Formula; Space group; Functional; mh [m0]
SnSr₂CaTe₄; Imma, No. 74; ML-r2SCAN+rVV10; 0.74
Li2MgHfS4; Pm; ML-r²SCAN; 0.88
MoW₆Se₆S₈; C2, No. 5; ML-r2SCAN+rVV10; 0.89
MnCd₄Se₅; Cm, No. 8; ML-r²SCAN; 1.11
AuCo₃O₆; P1̄, No. 2; ML-r²SCAN; 2.78
C3H9Br3P2; P21/c; ML-r2SCAN+rVV10; 3.6
GaP₃N₆; C2/c, No. 15; ML-r2SCAN+rVV10; 1.77
CdH₂As₂O₇; Cc, No. 9; ML-r²SCAN; 6.2
Zr₃HfTmLaO₁₁; P2/m, No. 10; ML-r²SCAN; 2.22
Nb₂Sr₃O₈; R3̄, No. 148; ML-r2SCAN+rVV10; 7.2
Sc₂SbSe₅Br; Pnma, No. 62; ML-r²SCAN; 1.05
Na₂LiH₆C₄S₄N; P1, No. 1; ML-r2SCAN+rVV10; 3.7
cadmium(II) selenide; Pm3̄n, No. 223; ML-r2SCAN+rVV10; 0.73
NbBiCa₂O₆; Cmc2₁, No. 36; ML-r²SCAN; 4.0
orthorhombic tellurium(VI) fluoride; -; ML-r2SCAN+rVV10; 19.3
C₁₀H₁₁CrNO₂; P2₁/m, No. 11; ML-r2SCAN+rVV10; 20.8
KRbSe2S; Cmc21; ML-r2SCAN+rVV10; 2.06
TiZrSr₂N₄; P4mm, No. 99; ML-r²SCAN; 0.73
LaIn₂K₃O₆; C2/m, No. 12; ML-r²SCAN; 4.6
C₉H₁₁Br₂NO₂; P1, No. 1; ML-r2SCAN+rVV10; 7.3
Rb₃CrO₄·7H₂O; P2₁, No. 4; ML-r²SCAN; 48
Fr₃Sb₂Br₆Cl₃; P3̄m1, No. 164; ML-r2SCAN+rVV10; 0.79
CaGdCsSe₃; Cmcm, No. 63; ML-r2SCAN+rVV10; 1.15
TaSi₇H₆IO₄; P1, No. 1; ML-r2SCAN+rVV10; 2.07
PtTe₁₆S₇O₅₆; Pm, No. 6; ML-r2SCAN+rVV10; 8.0
Mn₂CoSr₃O₉; Cc, No. 9; ML-r2SCAN+U; 4.8
Be₃Zn₂O₅; Cmc2₁, No. 36; ML-r2SCAN+rVV10; 2.15
Li14Np6Ag4S21; C2/c; ML-r²SCAN; 5.0
MnGe₇Bi₁₆Te₃₂; I4̄, No. 82; ML-r2SCAN+rVV10; 1.00
Ru₂Ti₆Ca₄S₄O₁₅; R3, No. 146; ML-r2SCAN+U; 6.9
MoPtO₄; P1̄, No. 2; ML-r²SCAN; 1.40
Sn₃NiRe₂Cl₁₈; Fm3̄m, No. 225; ML-r²SCAN; 5.9